# ML estimates for materials that may not exist (not calculations)

tetragonal PbMg7Cd4Zn4S16 in I-4, Mg on the Pb site (MgPb) / ML-hybrid DFT (HSE06) (remark: further charges may be stable) / ε(+/0) − E_v 0.01 eV
orthorhombic Cu2HgSiSe2S2 in Fmm2, Br dopant on a Se site (BrSe) / ML-hybrid DFT (HSE06) (remark: further charges may be stable) / ε(+/0) − E_v 1.24 eV
monoclinic CaO2 in C2/c, H in an interstitial position (H_{i}) / ML-r2SCAN with HSE06 band edges (remark: further charges may be stable) / ε(+/0) − E_v 1.15 eV
rhombohedral RbYS2 in R-3m, Zr dopant on an Y site (ZrY) / ML-r2SCAN+rVV10 with HSE06 band edges (remark: further charges may be stable) / ε(+/0) − E_v 2.63 eV
monoclinic SbPO4 in P21/m, S dopant on a Sb site (SSb) / ML-DD-RSH-CAM (remark: further charges may be stable) / ε(+/0) − E_v 3.14 eV
YOF in P4/nmm, interstitial Y / ML-r2SCAN with HSE06 band edges (remark: further charges may be stable) / ε(+/0) − E_v 5.43 eV
cubic Ba2BVO6 in Fm-3m, B on the Ba site (B_{Ba}) / ML-hybrid DFT (HSE06) (remark: further charges may be stable) / ε(+/0) − E_v 2.00 eV
orthorhombic V2Pd3Se8 in Pbam, vanadium on the Pd site / ML-hybrid DFT (HSE06) (remark: further charges may be stable) / ε(+/0) − E_v 0.60 eV
orthorhombic MgGa2O4 in Imma, Fe dopant on a Ga site (FeGa) / ML-r2SCAN with HSE06 band edges (remark: further charges may be stable) / ε(+/0) − E_v 1.34 eV
Cd2SeS in R3m, interstitial S / ML-r2SCAN+rVV10 with HSE06 band edges (remark: further charges may be stable) / ε(+/0) − E_v 0.31 eV
tetragonal Ga2AlSb3 in I-4m2, Si dopant on an Al site (SiAl) / ML-r2SCAN+rVV10 with HSE06 band edges (remark: further charges may be stable) / ε(+/0) − E_v 1.14 eV
tetragonal AgIn2AsS2 in I-4m2, Gd dopant on an Ag site (GdAg) / ML-r2SCAN+rVV10 with HSE06 band edges (remark: further charges may be stable; 4f levels left out) / ε(+/0) − E_v 0.78 eV